However they are worded, all statements below give machine-learned estimates of the named method's results, not calculations or measurements. Some random noise has been added.

ML-estimated r2SCAN+rVV10 | the interface between Pd(001) and ζ-Fe2N-type W2C(111) containing H at a dose of 5.1e14 cm^-2 (remark: this method has passed no lab check, and failed one on pairs that react) | work of separation (relaxed separated slabs minus the joined interface, per unit area, with the impurity on its preferred side) | 3.49 J/m²
For reference, the ML-estimated HSE06 pair dissociation energy (energy needed to split the neutral pair into isolated neutral defects) for one Fe atom in place of a host Hf atom directly beside a vacancy on the O sublattice in HfO2 (P21/c) is 4.4 eV.
Turning to one Na atom in an interstitial position in the first coordination shell of one Te atom in place of a host O atom in BeO, the ML-estimated HSE06 pair binding energy (neutral charge states, negative if unbound) amounts to about -0.1 eV.
Here the total binding energy (energy released on assembling the neutral cluster from isolated neutral defects) for a vacancy with two Mg and one Zn on neighbouring lattice sites in germanium is given by ML-estimated HSE06 as about 3.0 eV.
For the defect-pair binding energy for an extra Ni atom between lattice sites and N on the O sublattice side by side in bixbyite Y2O3 (remark: all defects neutral), the ML-estimated HSE06 value is 4.2 eV.
In the ML-estimated HSE06 description of a single Bi atom replacing S as a nearest neighbour of substitutional Br on the S site in bulk 2H-WS2, the pair binding strength (energy by which the neutral pair lies below its separate neutral constituents) is 1.2 eV.
Using ML-estimated r2SCAN, we find that the work of separation (relaxed separated slabs minus the joined interface, per unit area, with the impurity on its preferred side) for rock salt-type BaO(001) covered first with 8.2 C atoms per square nanometre and then with Na(110) (remark: not checked against measurements) is about 0.80 J/m2.
For a system consisting of the Co_i defect bound to a cluster of three Te substituted next to a vacancy in silicon, the ML-estimated HSE06 interstitial binding energy (relative to the existing neutral cluster and a distant neutral interstitial, positive if bound) is 1.6 eV.
Modelling germanium with the H_i defect sitting right next to a substitutional Si atom with ML-estimated HSE06, one finds that the defect binding energy (pair and separate parts all uncharged, positive means bound) is 0.4 eV.
Based on ML-estimated r2SCAN, the interface segregation energy for interstitial Li at the junction of Nb3Sn (relaxed from COD 1523423) and Si(001) (remark: an idealized interface) is estimated at -0.88 eV.
At the ML-estimated r2SCAN+rVV10 level, the relaxed separation energy per unit area for the RuAl(110)/YAlO3(100) (orthorhombic perovskite structure) junction incorporating S at an areal density of 11.8 nm^-2 (remark: this method failed a lab check: a work of adhesion's change between two substrates) is 0.51 J/m2.
For the CuPd(110)/tetragonal zirconia-type HfO2(101) interface after the addition of 13.4 atoms/nm² of Mg (remark: not checked against measurements), ML-estimated r2SCAN gives the impurity-modified work of separation as about 0.8 J/m².
If you need the neutral-state binding energy for substitutional Ta directly beside interstitial Co in Ge, ML-estimated HSE06 gives 1.22 eV.
For the association energy (energy released on pairing, with all species neutral) of the nearest-neighbour pair of Ga occupying one Si site and one Se atom in place of a host Ge atom in SiGe (F-43m), ML-estimated HSE06 yields 1.9 eV.
